Estimated by a model fitted to DFT

An arsenic–nitrogen defect pair (As_Ga–Nᵢ) in beta-gallium oxide was studied in surrogate hybrid DFT (HSE06) (remark: shallow levels aren't counted), where its transition level above valence band (+1/-1) equals 3.38 eV.
A vacancy–potassium defect pair (V_Si–Kᵢ) in 3C-silicon carbide [F4̄3m, no. 216] was studied in surrogate hybrid DFT (HSE06) (remark: shallow levels aren't counted), where its transition level below conduction band (+1/0) equals 1.79 eV.
Within estimated hybrid DFT (HSE06), a copper–potassium defect pair (Cu_Hf–Kᵢ) in hafnium oxide [Pca2₁, no. 29] (remark: shallow levels aren't counted) is found to have a transition level above valence band (+2/+1) of 0.49 eV.
Within ML-estimated DFT (r2SCAN), Coᵢ migration in monoclinic zirconia [P2₁/c, no. 14] (doubly positive) is found to have a migration barrier of 3.17 eV.
Within surrogate hybrid DFT (HSE06), a boron–hafnium defect pair (B_Al–Hf_Al) in sapphire (alumina) is found to have a binding energy (positive if they attract) (B_Al(+1) + Hf_Al(+1) → B_Al–Hf_Al(+2)) of 0.15 eV.